| Compound | Symmetry | Functional | E_form [eV per atom] |
|---|---|---|---|
| Ni9ReO4(OH)17 | P3m1 | ML-r2SCAN+U+rVV10 | -1.17 |
| CuAl₄SnFe₂ | P4mm, no. 99 | ML-r2SCAN | -0.10 |
| Ga₂Fe₄Ca | P4₂/mnm, no. 136 | ML-r2SCAN | -0.08 |
| Sc3GeN | Cmcm | ML-r2SCAN | -1.30 |
| ZnBe₂Rb₅H₁₁ | P1̄, no. 2 | ML-r2SCAN | -0.31 |
| KBa₂F₇ | P2₁/c, no. 14 | ML-r2SCAN | -3.21 |
| SiPbO₃ | P3̄1m, no. 162 | ML-r2SCAN | -2.26 |
| Nb5Rh4Pd | P4/mmm | ML-r2SCAN | -0.42 |
| Sb2Te3Pt6S9 | P3m1 | ML-r2SCAN | -0.42 |
| Hf2Ni3 | Cmce | ML-r2SCAN | -0.44 |
| ordered BeSe₀.₇₅S₀.₂₅ | Pmn2₁, no. 31 | ML-HSE06+D3 | -0.99 |
| ReTaTi₄ | Cm, no. 8 | ML-r2SCAN | -0.14 |
| RhScZnO₄ | C2/c, no. 15 | ML-r2SCAN | -2.17 |
| Bi₄InZr₃Cs | P6/mmm, no. 191 | ML-r2SCAN+rVV10 | -0.44 |
| Os₂MoRb | P6̄m2, no. 187 | ML-r2SCAN+rVV10 | 0.26 |
| GaNdSr₂O₅ | Ima2, no. 46 | ML-HSE06 | -2.82 |